Output of a DFT surrogate for materials that may not exist (not simulated directly):

Hf<sub>4</sub>TaNb<sub>3</sub>N<sub>8</sub> (#166) by ML-r²SCAN → reflectance at a wavelength of 650 nm 85.9 %
La<sub>5</sub>AgZn<sub>2</sub> (#140) by ML-r²SCAN → reflectance at a wavelength of 650 nm 69.7 %